# Neural-network predictions for possibly hypothetical materials

Task: estimate the ML-DFT-r2SCAN result for Sr27.6Si8.3Y7.9O56.1 glass (remark: a learned potential made the glass).
Answer: formation energy E_f -3.19 eV/atom

Q: What does ML-DFT-r2SCAN give for Ge–Al–O–N glass (24.5 at.% Ge, 13.8 at.% Al, 45.7 at.% O and 16 at.% N) (remark: a learned potential made the glass)?
A: The formation energy E_f is -1.99 eV/atom.

Task: estimate the ML-r2SCAN+D3 result for TaAsTeSe glass (atomic ratio Ta:As:Te:Se = 16:8:28:48) (remark: a learned potential made the glass).
Answer: formation energy E_f -0.26 eV/atom

Q: What does ML-r2SCAN+D3 give for GeSbTe glass (atomic ratio Ge:Sb:Te = 27:26:47) (remark: a learned potential made the glass)?
A: The formation energy E_f is 0.05 eV/atom.